A fitted model's guesses (not calculations).

[ML-r2SCAN+rVV10] monoclinic Cs2BaSn2Se4 (#12): ΔE_f = -1.2 eV/atom
[ML-r2SCAN+rVV10] Re(0001) on ReO3(110) (rhenium trioxide structure) (remark: this method failed a lab check): work of separation = 1.8 J m⁻²
[ML-r2SCAN with HSE06 band edges] Ni2P/ZnSe(001) stack (remark: this method failed a lab check): n-type barrier height = 1.3 eV
[ML-r2SCAN+rVV10] rhombohedral Y2Mg2Ti3In3Cu3Te16 (#166): ΔE_f = -0.7 eV/atom